Estimates, from a fitted model

For each compound: ML-estimated Debye temperature θ_D [K]; ML-estimated formation enthalpy [eV/atom]; ML-estimated mean atomic volume [Å³/atom]; ML-estimated microhardness [GPa]
Ni4Co2O is 377 -0.32 10.79 3.0
Zn2Bi2O7 is 344 -1.18 12.70 6.2
NaTl2Cl3 is 147 -1.36 28.6 0.25
Hg$_{2}$CoS$_{3}$ is 188 -0.33 21.2 1.4
LaAsS is 320 -1.81 23.6 3.4
MoTiTa$_{2}$ is 293 -0.11 17.24 4.3
Ti$_{2}$CeS is 303 -1.12 19.72 4.9
ScZnSi is 481 -0.66 17.06 6.5
PrTa2Pd2 is 206 -0.42 19.52 4.1
CoGa$_{2}$Tm is 301 -0.59 16.92 5.2
Cd$_{3}$As$_{4}$S$_{9}$ is 214 -0.36 22.8 1.0
Zn$_{2}$LaSb$_{2}$ is 235 -0.63 25.7 2.5
CoNi0.25Ge is 403 -0.22 12.76 6.4
Pd$_{0.33}$Rh$_{0.67}$ is 420 0.02 14.09 1.0
Li$_{17}$Ge$_{4}$ is 415 -0.33 16.09 2.2
GaBi$_{0.36}$As$_{0.64}$ is 257 -0.26 25.4 3.6
CdN$_{2}$Ni$_{2}$Ti is 393 -0.57 11.44 7.6
Cd$_{2}$Ag$_{5}$O$_{6}$ is 217 -0.44 14.10 2.7
CaCuB4 is 739 -0.33 10.41 20
HfIrSb is 274 -1.02 20.3 7.9
Ir$_{3}$Nb$_{5}$ is 324 -0.39 16.49 8
Li0.88Nb3O1.02N2.98 is 458 -1.52 10.63 14
C4 Ho2 Mn1 is 421 -0.39 12.82 11
Zr0.04Ti0.96Fe1.33Sb is 389 -0.45 15.95 6.7
ErGeFe$_{2}$C is 372 -0.45 13.69 5.3
V0.4Ru1.6 (Pm-3m) is 458 -0.06 13.66 4.3
Ga$_{2}$Fe$_{2}$Ca is 310 -0.25 17.55 4.4
Mg3LaTbS6 is 332 -2.00 21.4 3.0
CaRu2 is 287 -0.05 17.86 4.8
Cu4FeMn is 348 0.03 12.47 3.2
TiSiNi$_{2}$ is 373 -0.66 12.09 6.6
In$_{2}$Ca$_{3}$P$_{4}$ is 322 -0.95 24.1 4.3